{"formula": "CsSbN2", "sg": "P21/c", "case": "(100) surface, from the bulk band edges", "xc": "ML-HSE06", "ionization energy [eV]": 3.46}